# Machine-learning estimates (not calculations)

Cd15Zn16AlPS31 in #1 by ML-HSEsol -> predicted bandgap energy 2.4 eV
CuAl2/H-terminated diamond (111) by ML-r2SCAN with HSE06 band edges (remark: this method failed a lab check) -> n-type SBH 4.8 eV